{"compound": "ZnO(0001) covered by Dy", "method": "ML-DFT (r2SCAN)", "interface energy [J/m²]": -7.10}
{"compound": "Ca3Ni4Ge4", "space_group": "I-43m", "method": "ML-DFT (r2SCAN)", "shear modulus [GPa]": 43.8}
{"compound": "RhIrCl6", "space_group": "C2", "system": "(40-1) surface", "method": "ML-r²SCAN+rVV10", "ionization potential [eV]": 6.72}
{"compound": "(031)-oriented Rb₂Mg₃Te₄ surface", "space_group": "Ibam, orthorhombic", "system": "from the bulk band edges", "method": "ML-hybrid DFT (HSE06)", "ionization potential [eV]": 5.16}